As1 La4 N3 O2 Ta1 (space group P3m1) by ML-r2SCAN+rVV10 → plasma frequency ω_p 2.0 eV
Ba3Y2Ge3Te9 (space group P3m1) by ML-r2SCAN+rVV10 → predicted bandgap 1.1 eV
(001) Al4 Ni5 Si1 surface (space group P4/mmm) by an ML model of the study of adsorption in HSE06 (starting from r2SCAN's structures) → HSE06 adsorption energy of F -0.9 eV
As3 Sc1 Zn3 (space group P6₃/mmc) by ML-HSE06 → predicted bandgap 0.6 eV
Ag2 Be1 Na2 S6 Si1 (space group P1) by ML-r2SCAN → high-frequency dielectric constant ε_∞ (r2SCAN) 5.6
(013) Cr1 Ir2 Ru1 surface (space group Pmm2) by ML-r2SCAN → E_surf 2.8 J m-2
Te-S-In glass (21 at.% S and 8 at.% In, balance Te) by ML-r2SCAN+rVV10 (remark: a learned potential made the glass) → energy of formation ΔE_f 0.0 eV atom⁻¹
Ga3AlN4 (space group Cm) by ML-r2SCAN → average linear thermal expansion coefficient at 300 K 4 ppm/K
amorphous Si41Ga59 by ML-r2SCAN+rVV10 (remark: a learned potential made the glass) → material density 4.7 g/cm3
MgIn4Te7 (space group C2) by ML-HSEsol → static dielectric constant κ 11
Co3 O8 Y4 (space group I4/mmm), Yᵢ diffusion, ion charge: 3, path: the easiest by ML-HSE06 on a learned potential's paths → migration energy ΔE_m 3.4 eV
La8As3PTe4 (space group P2/c) by ML-r2SCAN → resistivity ρ at 300 K 31 micro-ohm cm
O4 Th1 Zr1 (space group I4₁/amd) by ML-r2SCAN → compression modulus 204 GPa
Ca1 Cd1 F6 Rb2 (space group P4/nbm) by ML-r2SCAN → formation energy per atom -3.2 eV atom⁻¹
Os(0001) on a Zr-ended SrZrO₃(010) (orthorhombic perovskite structure) substrate by ML-r2SCAN+rVV10 with HSE06 band edges → electron barrier height 2.3 eV
As4 Li3 O12 (space group P1̄) by ML-HSE06 → predicted bandgap 2.4 eV